Machine-learning estimates for possibly hypothetical materials (not simulated directly)

Q: What does ML-r²SCAN give for Al3NaRb2F12 (P21/m, monoclinic) (at T = 300 K)?
A: The lattice thermal conductivity including grain-boundary scattering (100 nm grains) is 1.42 W/mK.